Machine-learning estimates, not calculations

crystal; functional; remark; work of separation [J m⁻²]
Nb5Te4(110) (I4/m) deposited on TiGa3(001) (I4/mmm); ML-estimated r2SCAN+rVV10; -; 1.58
Ni3N(0001) (P6322) deposited on HfMo2(100) (Fd-3m); ML-estimated r2SCAN+rVV10; -; 5.21
Ni3B(011) (Pnma) deposited on CoPt(001) (P4/mmm); ML-estimated r2SCAN+rVV10; -; 4.38
BiOCl(001) (P4/nmm) deposited on Sr2Sn(001) (Pnma); ML-estimated r2SCAN+rVV10; -; 0.7
C2/m NbSb2(10-1) on Fm-3m RbCl(100); ML-estimated r2SCAN+rVV10; this method failed a lab check: work of separation; 0.22
Pm-3m TmTl(110) on Pmmn Cu3Al(100); ML-estimated r2SCAN+rVV10; -; 2.39
BaTiO3(11-20) (R3m) deposited on OsP2(101) (Pnnm); ML-estimated r2SCAN+rVV10; -; 1.11
Nb2AlC(0001) (P63/mmc) deposited on BaCu2O2(100) (I41/amd); ML-estimated r2SCAN+rVV10; this method failed a lab check: work of separation; 2.06